crystal & space group & theory & reflectivity at 450 nm [%] \\
\hline
monoclinic TiCr$_2$Nb$_3$ & C2/m & ML-r²SCAN & 56.4 \\
tetragonal CaZn$_2$In$_2$ & I4/mmm & ML-r²SCAN & 60.6 \\
orthorhombic BaPd$_3$ & Pmmn & ML-r²SCAN & 45.8 \\
tetragonal YbNb$_2$Zn$_2$Cu$_{12}$Pd & I-4m2 & ML-r²SCAN & 57.8 \\
tetragonal Pt$_2$Rh$_9$Pd & P4/mmm & ML-r²SCAN & 77.0 \\
monoclinic Ti$_2$Ni$_2$Cu$_3$ & C2/m & ML-r²SCAN & 54.7 \\
tetragonal Ca$_2$Ni$_7$MnSi$_3$ & I-4m2 & ML-r²SCAN & 50.7 \\
orthorhombic Ag$_2$In$_8$Au$_3$ & Cmmm & ML-r²SCAN & 78.2 \\
rhombohedral Ta$_5$Au$_2$C$_3$ & R-3m & ML-r²SCAN & 48.7 \\
Mg5Zr3Pd2Pt5 & C2/m & ML-r²SCAN & 47.5 \\
cubic Zr$_3$Pd$_6$Ho$_2$ & Im-3m & ML-r²SCAN & 44.8 \\
triclinic ErHfNi$_4$Sn$_2$Pt$_4$ & P1 & ML-r²SCAN & 50.1 \\
tetragonal Hf$_2$Ga & I4/mmm & ML-r²SCAN & 50.3 \\
tetragonal La$_{10}$Cd$_5$Br$_4$ & I4/mcm & ML-r²SCAN+rVV10 & 47.5 \\
monoclinic Y$_6$Zr$_5$Bi$_4$Au$_5$ & C2 & ML-r²SCAN & 43.8 \\
TiZrBiP & I4mm & ML-r²SCAN & 49.7 \\